Estimates for ideal, clean interfaces

formula; theory; work of separation [J/m2]
Cmcm ZrSi2(021) on Pm-3m TiTc(100); surrogate r²SCAN+rVV10; 4.99
film of TiB(210) on ThNi2(10-10); surrogate r²SCAN+rVV10; 4.58